# Estimates from a network trained on simulations for possibly hypothetical materials (not simulated directly)

Crystal  Symmetry  Method  Result
triclinic CuH16C25O5F8  P1, no. 1  ML-r²SCAN  r2SCAN high-frequency relative permittivity 2.7
triclinic Pu3PtSeS3O21  P-1, no. 2  ML-HSE  ion-clamped dielectric constant 3.4